crystal & symmetry & case & theory & result \\
\hline
Cu9Ca4Be3Ge4Te20 & I-4 & (102) surface & ML-RPBE & RPBE-calculated adsorption energy E$_{ads}$ for CO -0.58 eV \\
rhombohedral Li$_{6}$SrMg$_{4}$Si$_{2}$S$_{2}$Se$_{2}$ & R$\bar{3}$m & - & ML-DD-r²SCANH with spin-orbit coupling & predicted band-gap energy 1.44 eV \\